# Surrogate-model predictions for known or invented materials (not simulated directly)

[ML-r2SCAN+rVV10] K4(S4)(SH)2 (P1): cohesive energy = 3.04 eV/atom
[ML-r2SCAN] CuCaGe₃ (No. 12): cohesive energy = 3.79 eV/atom
[ML-r2SCAN] Pd₉Ba₅Br₄O₃₀ (No. 173): cohesive energy = 3.86 eV/atom
[ML-r2SCAN+rVV10] ZnYb₂Se₄ (No. 227): cohesive energy = 4.02 eV/atom
[ML-r2SCAN] Li3Si17 (Fd-3m): cohesive energy = 4.24 eV/atom
[ML-r2SCAN] SnCuLa₂ (No. 63): cohesive energy = 4.26 eV/atom
[ML-r2SCAN] Li2AuF6 (P42/mnm): cohesive energy = 3.36 eV/atom
[ML-r2SCAN] Mg₁₉Sr₅Si₁₂ (No. 194): cohesive energy = 3.03 eV/atom
[ML-r2SCAN] In₂Ni₂Mn (No. 164): cohesive energy = 3.59 eV/atom
[ML-r2SCAN] SnCa₄N₄ (No. 14): cohesive energy = 4.27 eV/atom
[ML-r2SCAN] Mg6PtAu2 (Immm): cohesive energy = 3.08 eV/atom
[ML-r2SCAN] Au₃Y₂Si (No. 7): cohesive energy = 4.73 eV/atom